Estimated by a model fitted to DFT

θ-Al2O3, 1NN complex of Se substituting for O with interstitial F / ML-predicted HSE06 / binding energy of the neutral pair: 1.27 eV
bixbyite In2O3, nearest-neighbour pair of a single W atom replacing In and one Sb atom in place of a host In atom / ML-HSE06 / energy lowering upon pairing, Sb_In(+2) + W_In(+3) → Sb_In–W_In(+5): -1.84 eV
monoclinic HfO2 (P21/c), substitutional Al on the Hf sublattice next to a N atom at an interstitial site / ML-predicted HSE06 / defect-pair binding energy for Al_Hf(-1) + N_i(+1) → Al_Hf–N_i(0): 1.38 eV
bulk 2H-MoS2, nearest-neighbor pair of a vacant molybdenum site and iodine on the sulfur site / estimated HSE06 / complex binding energy for total charge -1: 1.81 eV
wurtzite GaN (P63mc), Ti_Ga substitutional defect with substitutional Fe on the Ga site as its nearest neighbour / surrogate HSE06 / binding energy of the pair in charge state 0: 0.71 eV
HfZrO4 (Pc), W atom occupying a Zr site beside Be at a Zr site, an ordered alloy / ML-predicted HSE06 / defect-pair binding energy for Be_Zr(-2) + W_Zr(-3) → Be_Zr–W_Zr(-5): -0.47 eV
diamond, interstitial H next to interstitial Na / ML-HSE06 / binding energy at E_F = the conduction band's bottom: 2.14 eV
wurtzite ZnO, interstitial Zn atom and a single Zn interstitial side by side / ML-HSE06 / energy released by the reaction Zn_i(+2) + Zn_i(+2) + 2 e⁻ → Zn_i–Zn_i(+2): -0.53 eV
4H-SiC, Ti on the Si sublattice and a single Sn atom replacing C side by side / ML-HSE06 / pair binding energy at total charge 0: 0.57 eV
fluorite CeO2, Al_Ce-In_Ce complex / ML-predicted HSE06 / binding energy (positive if they attract) (Al_Ce(+2) + In_Ce(0) → Al_Ce–In_Ce(+2)): 0.98 eV
hexagonal La2O3 (P-3m1), nearest-neighbor pair of a Li atom at an interstitial site and a V_O vacancy / estimated HSE06 / neutral-state association energy: 0.46 eV
diamond cubic Si, interstitial Si beside P at a Si site / ML-estimated HSE06 / neutral binding energy: 1.24 eV
monoclinic ZrO2, substitutional C on the O sublattice paired with a Cr interstitial / ML-HSE06 / pair binding energy (C_O(+4) + Cr_i(+2) → C_O–Cr_i(+6)): -0.41 eV
cubic Y2O3 (Ia-3), Na on Y's site next to interstitial O / ML-predicted HSE06 / binding energy (positive if they attract) (Na_Y(-2) + O_i(0) → Na_Y–O_i(-2)): 0.39 eV
Si2N2O (Cmc21), K interstitial beside a C atom occupying a N site / ML-HSE06 / binding energy (positive if they attract) (C_N(-1) + K_i(+1) → C_N–K_i(0)): 1.19 eV
bulk hexagonal BN, Lu_B substitution beside C on the B site / ML-predicted HSE06 / binding energy for all-neutral constituents: 0.78 eV
zinc-blende SiGe (F-43m), As on Ge's site next to interstitial Ni, an ordered alloy / estimated HSE06 / binding energy (positive if they attract) (As_Ge(+1) + Ni_i(0) + e⁻ → As_Ge–Ni_i(0)): 0.08 eV
rhombohedral LaAlO3, C at a site normally held by O and an extra Be atom between lattice sites side by side / ML-estimated HSE06 / fixed-charge binding energy for C_O(-1) + Be_i(+2) → C_O–Be_i(+1): 1.41 eV
β-Ga2O3 (C2/m), complex of substitutional Ti on the Ga site and a single P atom replacing Ga at nearest-neighbour separation / surrogate HSE06 / energy gain upon P_Ga(+2) + Ti_Ga(0) → P_Ga–Ti_Ga(+2): 0.1 eV
zinc-blende InP, O_i defect adjacent to the Ca_In substitutional defect / estimated HSE06 / binding energy (positive if they attract) (between neutral defects): 0.28 eV
cubic BAs, nearest-neighbor pair of an extra, interstitial H atom and a Lu_B substitution / ML-estimated HSE06 / binding energy (positive if they attract) (Lu_B(0) + H_i(-1) → Lu_B–H_i(-1)): 0.42 eV
zircon (ZrSiO4), lithium on the silicon site next to tin in place of one zirconium atom / estimated HSE06 / pair binding energy (Li_Si(-1) + Sn_Zr(0) → Li_Si–Sn_Zr(-1)): 0.45 eV
CuAu-I ordered InGaAs2 (P-4m2), H at an interstitial site as a nearest neighbour of Cl substituting for As, an ordered alloy / ML-predicted HSE06 / fixed-charge binding energy for Cl_As(0) + H_i(+1) → Cl_As–H_i(+1): 0.56 eV
rutile (TiO2), one Zr atom in place of a host Ti atom in the first coordination shell of the P-on-O substitution / surrogate HSE06 / defect-pair binding energy for P_O(-1) + Zr_Ti(0) → P_O–Zr_Ti(-1): -0.19 eV
α-quartz SiO2, 1NN complex of a single Cd atom replacing Si with a vacant Si site / ML-estimated HSE06 / neutral binding energy: 3.35 eV
rock-salt MgO, Cu substituting for Mg next to a Ge_Mg substitution / estimated HSE06 / fixed-charge binding energy (q = -3): -0.07 eV
wurtzite AlN, N-on-Al substitution adjacent to a vacancy left by a missing Al atom / surrogate HSE06 / binding energy when E_F lies at the conduction band's bottom: -2.48 eV
β-Si3N4, nearest-neighbor pair of a vacancy on the N site and a N vacancy / ML-predicted HSE06 / binding energy at E_F = the conduction band's bottom: -0.78 eV
germanium, nearest-neighbor pair of interstitial Cl and a N_Ge substitution / ML-HSE06 / binding energy (positive if they attract) (N_Ge(-1) + Cl_i(+1) → N_Ge–Cl_i(0)): 1.91 eV
zinc-blende GaAs, single S atom replacing As and one Li atom in an interstitial position on neighbouring sites / ML-predicted HSE06 / defect-pair binding energy for S_As(+1) + Li_i(+1) → S_As–Li_i(+2): -0.44 eV
HfSiO4 (I41/amd), Ga_Si substitutional defect directly beside the Na-on-Si substitution / ML-HSE06 / reaction energy gain for Ga_Si(-1) + Na_Si(0) → Ga_Si–Na_Si(-1): 0.35 eV
InGaZnO4 (P2/m), Y_In substitutional defect as a nearest neighbour of an interstitial O atom, an ordered alloy / ML-predicted HSE06 / binding energy for Y_In(+1) + O_i(+1) → Y_In–O_i(+2): 0.59 eV